formula & symmetry & theory & result \\
\hline
Cu1 Hf1 Pd6 & P4/mmm, No. 123 & ML-r2SCAN & volume-normalized absorption cross section of a small nanosphere in water (700–1350 nm) 6.15 μm²/μm³ \\
CaI$_2$ (0001)/BaZnO$_2$ (10-10) interface & - & ML-r2SCAN+rVV10 & interfacial dipole energy -0.07 eV \\